Surrogate-model predictions

Q: What does surrogate hybrid DFT (HSE06) give for a defect pair of vanadium at an interstitial site and S at the O position in polar orthorhombic HfO₂ [Pca2₁, no. 29] (remark: shallow levels aren't counted)?
A: The E(+2/+1) - E_VBM is 3.15 eV.

Q: What does ML-HSE06 give for one Fe atom in place of a host Al atom with N substituting for O as its nearest neighbour in α-Al2O3 (remark: shallow levels aren't counted)?
A: The ε(+1/0) referenced to the valence band edge is 1.47 eV.